Rough figures, taken from calculations and perturbed at random.

With exchange and correlation described by approximate dielectric-dependent hybrid with spin–orbit coupling, the band offset VBM(PbHf0.25Ti0.75O3) − VBM(Ba0.5Sr0.5Zr0.25Ti0.75O3) for the PbHf0.25Ti0.75O3/Ba0.5Sr0.5Zr0.25Ti0.75O3 interface grown on SrTiO3(001) is 1.29 eV.
The short answer is that the approximate DFT-r2SCAN minimum energy found with respect to the nearest pair for charge +1 and defect–defect distance 3.83 Å for an Al atom occupying a Ga lattice site next to a F atom occupying an O lattice site in IGZO (InGaZnO4) (P2/m, ordered alloy phase) is about 0.0 eV.
We consider monolayer PbI2 stacked on monolayer MgAl2Se4, for which the approximate r²SCAN+rVV10 with HSE06 band edges band offset CBM(PbI2) − CBM(MgAl2Se4) is -1.19 eV.
Approximate DFT-HSE06 energy on the Si site in the third Si0.75Ge0.25 atomic layer relative to the main interface site for N in place of Ge or Si at the interface of Si on Si0.75Ge0.25(001) (1.66×10¹⁴ per cm²) (remark: another sort of site lies lower; the alloy is an ordered stand-in; a nearly equal site gives another shift): -0.01 eV.
The trap level E_t − E_v (+3/+1) for C on O's site next to Zr on Hf's site in HfO2 (Pca21), according to approximate DFT-HSE06, is about 2.98 eV.
The approximate DFT-r2SCAN data give the metastable trap level E_t − E_v (-2/-3) for Ge on Zr's site next to Mg on Zr's site in monoclinic ZrO2 (P21/c) as 3.34 eV.
For the band offset VBM(PbSnO3) − VBM(La0.5Bi0.5ScO3) for the PbSnO3/La0.5Bi0.5ScO3 interface grown on La0.5Bi0.5ScO3(001), the approximate dielectric-dependent hybrid with spin–orbit coupling value is about -0.12 eV.
With exchange and correlation described by approximate DFT-HSE06, the binding energy of the complex for neutral defects (positive = bound) for a B atom occupying a Be lattice site next to a B atom occupying a Be lattice site in wurtzite beryllium oxide (P6_3mc) is about 3.43 eV.
Density functional theory with approximate DFT-r2SCAN puts the minimum energy found with respect to the nearest pair for charge +2 and defect–defect distance 3.65 Å for a Cl atom occupying an O lattice site next to a Sn atom occupying a Ga lattice site in β-gallium(III) oxide at -0.44 eV.
If you need the highest saddle-point energy for solute jumps for Ga migration by the vacancy mechanism in Si (Fd-3m, diamond-cubic, on Si's site, paired with a vacancy of Si, charge -1, unpaired electrons: 2), approximate DFT-r2SCAN gives 0.1 eV.
